Estimates, from a fitted model

# ML-estimated highest Raman-active frequency [cm⁻¹]
Cu1.8Mn0.2SiO4 is 964
H10OsC10 is 3152
Mg0.6Fe2.4O4 is 688
monoclinic CuS2Cl (P21/c) is 435
Ca2Pt(OH)8 is 2823
Li4MgCr2P4 is 452
Rb2ReF9 is 711
P0.995W0.005O2 is 1352